{"formula": "tetragonal V2MoGe2", "sg": "P4/mbm, No. 127", "xc": "ML-r2SCAN meta-GGA", "second-order elastic constant C66 [GPa]": 102.4}
{"formula": "tetragonal Ba4RuNi3", "sg": "I4/mmm, No. 139", "xc": "ML-r2SCAN meta-GGA", "second-order elastic constant C66 [GPa]": 10.5}
{"formula": "triclinic C4H5AgAs4S2", "sg": "P-1, No. 2", "xc": "ML-r2SCAN+rVV10", "second-order elastic constant C66 [GPa]": 8.8}
{"formula": "orthorhombic Co2Cu3Au3", "sg": "Pmmm, No. 47", "xc": "ML-r2SCAN meta-GGA", "second-order elastic constant C66 [GPa]": 66.6}